monoclinic AuPt3Sn4 intermetallic (P2/m, #10) by ML-r²SCAN -> mean interband ε″ (800–2500 nm) 30.1
hexagonal gadolinium vanadium boride GdV3B8 (P6/mmm, #191) by ML-r²SCAN -> mean interband ε″ (800–2500 nm) 38.0
orthorhombic La3Ni2Ga2 intermetallic (Pbcm, #57) by ML-r²SCAN -> mean interband ε″ (800–2500 nm) 43.8
monoclinic La3HfZr2In12 intermetallic (Cm, #8) by ML-r²SCAN -> mean interband ε″ (800–2500 nm) 41.4
CaPd3Au2 (P6/mmm) by ML-r²SCAN -> mean interband ε″ (800–2500 nm) 28.4
orthorhombic YNi2Zn10 intermetallic (Fmmm, #69) by ML-r²SCAN -> mean interband ε″ (800–2500 nm) 48.3
monoclinic BaYSc4In6 intermetallic (Cm, #8) by ML-r²SCAN -> mean interband ε″ (800–2500 nm) 33.7
AuAlIn (Cm) by ML-r²SCAN -> mean interband ε″ (800–2500 nm) 33.0
PdZrRuZn (F-43m) by ML-r²SCAN -> mean interband ε″ (800–2500 nm) 47.4
orthorhombic CaMg3In2Si2Pt (C222, #21) by ML-r²SCAN -> mean interband ε″ (800–2500 nm) 18.8
tetragonal TiCrGa intermetallic (P4/nmm, #129) by ML-r²SCAN -> mean interband ε″ (800–2500 nm) 28.0
CuNi9In2 (P4/mmm) by ML-r²SCAN -> mean interband ε″ (800–2500 nm) 54.3
tetragonal barium iridium silver nitride Ba2IrAgN (P4/mmm, #123) by ML-r2SCAN+rVV10 -> mean interband ε″ (800–2500 nm) 10.0
monoclinic yttrium hafnium tungsten carbide YHfW2C4 (P2/m, #10) by ML-r²SCAN -> mean interband ε″ (800–2500 nm) 26.5
monoclinic Ca8MnIn2 intermetallic (C2/m, #12) by ML-r²SCAN -> mean interband ε″ (800–2500 nm) 31.4
VCr2Te6 (P6/mmm) by ML-r²SCAN -> mean interband ε″ (800–2500 nm) 18.5